Machine-learning estimates for real and hypothetical materials

With ML-r²SCAN, we obtain for the (0001) surface of MgZnO2 [R-3m] an E_vac − E_VBM of 5.35 eV. With ML-r²SCAN, we obtain for triclinic Pb3Ag4I10(001) [P-1] an E_vac − E_VBM of 6.22 eV. Calculations on the (001) surface of Y2Ge2O7 [P43212] with ML-r2SCAN+rVV10 yield an E_vac − E_VBM of 6.11 eV. With ML-r²SCAN, we obtain for tetragonal HgSi4Te9(211) [P42/mnm] an E_vac − E_VBM of 5.28 eV. With ML-r2SCAN+rVV10, we obtain for orthorhombic MoI2(110) [Cmmm] an E_vac − E_VBM of 5.67 eV. Calculations on orthorhombic Cs3AsS4(010) [Pnma] with ML-r2SCAN+rVV10 yield an E_vac − E_VBM of 4.15 eV. Calculations on triclinic TiTa2O7(-113) [P-1] with ML-r²SCAN yield an E_vac − E_VBM of 7.46 eV. Calculations on the (11-2) surface of GaAlO3 [C2/m] with ML-r2SCAN+rVV10 yield an E_vac − E_VBM of 7.15 eV.